Surrogate-model predictions

crystal & functional & work of separation per unit area [J/m2] \\
\hline
CaIr$_2$P$_2$(10$\bar{1}$0) deposited on SrS(100) & surrogate r2SCAN+rVV10 & 0.9 \\